These calculated values have been blurred a little, so none is exact.

Result for Ga for Si in plane 3 (site 1, with 4 Si as neighbours) at a contact of amorphous Ti0.50Si0.50 on Si, sample 11, approximate HSE06 + spin-orbit coupling level, segregation energy from the bulk: -0.82 eV.
Here the segregation energy from the bulk for the amorphous Ti0.50(Si,Ge)0.50 contact to Si0.5Ge0.5 with Sb replacing Ge in the film (wide sample 8, site 4, neighbouring atoms 1 Ti, 3 Ge and 1 Si) is given by approximate r2SCAN (VASP, relaxed, spin orbit: False) as -1.40 eV.
For Al for Si in plane 2 (site 1, with 2 Ge and 2 Si as neighbours) at a contact of amorphous Ti0.62(Si,Ge)0.38 on Si0.5Ge0.5, sample 2, approximate HSE06 + spin-orbit coupling gives the segregation energy from the bulk as about -0.79 eV.
The short answer is that the approximate r2SCAN (VASP, relaxed) segregation energy from the bulk for the P-for-Ge substitution on the amorphous side of the Ti0.33(Si,Ge)0.67/Si0.5Ge0.5 junction (sample 4, site 4, local environment: 2 Ti, 3 Ge, 1 Si) is about -0.5 eV.
Approximate HSE06 + spin-orbit coupling | the Se_Si defect coordinated to 2 Ge and 2 Si at site 1 in plane 1 of Si0.5Ge0.5/a-Ti0.50(Si,Ge)0.50 junction sample 11 | segregation energy from the bulk | about -1.3 eV
Next is the phosphorus impurity occupying silicon site 1 in plane 5, surrounded by 4 Si, at an amorphous Ti0.50Si0.50 contact on silicon (sample 17), where approximate r2SCAN (VASP, unrelaxed, k points: 10) puts the segregation energy from the bulk at about -0.5 eV.
If you need the segregation energy from the bulk for Se for Si in the film (site 10, with 7 Ti and 2 Si as neighbours) at a contact of amorphous Ti0.50Si0.50 on Si, sample 21, approximate r2SCAN (VASP, relaxed) gives about -1.41 eV.
The approximate r2SCAN (VASP, relaxed) value of the segregation energy from the bulk for the S dopant occupying Si site 2 in the film of an a-Ti0.50(Si,Ge)0.50-on-Si0.5Ge0.5 contact (coordination 2 Ti + 3 Ge + 2 Si, sample 1) is about -2.42 eV.
The predicted segregation energy from the bulk for S for Si in plane 2 (site 3, with 3 Ti and 3 Si as neighbours) at a contact of amorphous Ti0.50Si0.50 on Si, sample 11, using approximate r2SCAN (Ansatz, on VASP's structure, force limit: 0.01), is -1.9 eV.
The approximate HSE06 + spin-orbit coupling (Ansatz) value of the segregation energy from the bulk for interstitial Sn in the amorphous film of an a-Ti0.33Si0.67/Si contact (site 2, 2 Ti and 6 Si neighbors, sample 3) is about 0.89 eV.
For As for Si in the film (site 1, with 1 Ti and 3 Si as neighbours) at a contact of amorphous Ti0.50Si0.50 on Si, sample 10, we find the approximate HSE06 + spin-orbit coupling segregation energy from the bulk to be about -1.1 eV.
In this work, the segregation energy from the bulk for B substituting for Si in the amorphous Ti0.33(Si,Ge)0.67 film of a contact to Si0.5Ge0.5 (sample 2, site 10, 6 Ti and 3 Si neighbors) at the approximate r2SCAN (VASP, relaxed, force limit: 0.01) level is 0.10 eV.
At the approximate r2SCAN (VASP, relaxed) level, the segregation energy from the bulk for As for Ge in plane 2 (site 3, with 1 Ge and 3 Si as neighbours) at a contact of amorphous Ti0.33(Si,Ge)0.67 on Si0.5Ge0.5, sample 3 is about -0.6 eV.
Approximate HSE06 + spin-orbit coupling segregation energy from the bulk for wide model 1 of the a-Ti0.50Si0.50/Si interface with Se_Si in plane 5 (site 8, 4 Si in the first shell): about -0.31 eV.
If approximate r2SCAN (VASP, relaxed, k points: 4) is used for the gallium impurity occupying silicon site 1 in plane 3, surrounded by 4 Si, at an amorphous Ti0.50Si0.50 contact on silicon (sample 1), the resulting segregation energy from the bulk is -1.3 eV.
Here the segregation energy from the bulk for a substitutional indium impurity at the amorphous-Ti0.50Si0.50-on-Si contact (sample 11, atomic plane 1, Si site 1, first shell of 3 Ti and 3 Si) is given by approximate r2SCAN (VASP, unrelaxed) as -1.57 eV.
The segregation energy from the bulk for As for Si in plane 4 (site 1, with 4 Si as neighbours) at a contact of amorphous Ti0.50Si0.50 on Si, sample 3, according to approximate r2SCAN (Ansatz, on VASP's structure, k points: 4), is about -0.1 eV.
